Rough figures, taken from calculations and perturbed at random

Task: estimate the approximate HSE06 result for Pt on the Si sublattice adjacent to the Si interstitial in diamond cubic Si in Fd-3m (remark: Pt_Si–Si_i(0) has rearranged away from the named sites).
Answer: defect-pair binding energy for Pt_Si(0) + Si_i(0) → Pt_Si–Si_i(0) 3.52 eV

Task: estimate the approximate HSE06 result for Fe on Ga's site next to interstitial Ga in wurtzite GaN (remark: Fe_Ga–Ga_i(+1) has rearranged away from the named sites).
Answer: complex binding energy, Fe_Ga(0) + Ga_i(+1) → Fe_Ga–Ga_i(+1) 3.18 eV

Q: What does approximate HSE06 give for a B_Al substitution paired with a H_i interstitial in wurtzite AlN in P63mc?
A: The energy lowering upon pairing, B_Al(0) + H_i(-1) → B_Al–H_i(-1) is 0.2 eV.

Q: What does approximate HSE06 give for the Ba-on-Hf substitution with In at a site normally held by Hf as its nearest neighbour in monoclinic HfO2 in P21/c (remark: the host may rearrange around Ba_Hf–In_Hf(-1); the host may rearrange around Ba_Hf(0))?
A: The association energy for Ba_Hf(0) + In_Hf(-1) → Ba_Hf–In_Hf(-1) is 0.83 eV.

Q: What does approximate HSE06 give for a F atom at an interstitial site beside a Cl_C substitution in 4H-SiC?
A: The binding energy (positive if they attract) (Cl_C(+1) + F_i(-1) → Cl_C–F_i(0)) is 1.32 eV.

Q: What does approximate HSE06 give for the N vacancy paired with O occupying one N site at nearest-neighbour distance in β-Si3N4 (remark: the host may rearrange around O_N(0))?
A: The defect-pair binding energy for O_N(0) + v_N(-1) → O_N–v_N(-1) is 1.34 eV.